Machine-learning estimates for known or invented materials:

1. amorphous Se-As-Ge (43 at.% As and 9 at.% Ge, balance Se): ML-DFT (r2SCAN) (remark: a learned potential made the glass) dielectric constant κ (static) 11
2. Co₃CaB₂ in P6/mmm, #191: ML-DFT (r2SCAN) formation enthalpy -0.2 eV per atom
3. orthorhombic ZnGeN₂(120) covered by spinel MgSc₂S₄(110): ML-r²SCAN+rVV10 (remark: this method failed a lab check) W_sep 1.2 J m⁻²
4. Mn₁₃Ge₃ in Pm-3m, #221: ML-DFT (r2SCAN) shear modulus of elasticity 51 GPa